According to ML-DFT (r2SCAN), (Zr,Pa)Ox-inserted amorphous SiO2/HfO2 (inserted cations: 75% Zr, 25% Pa) (remark: a learned potential made the glass; this method failed a lab check; the HfO2 is largely crystalline) has a threshold shift of -0.10 V.
At the ML-r²SCAN+rVV10 with HSE06 band edges level, PbSe(110) (Fm-3m) deposited on InGaAs2(100) (P-4m2) [zincblende (110)] shows a valence offset (film less substrate) of -0.1 eV.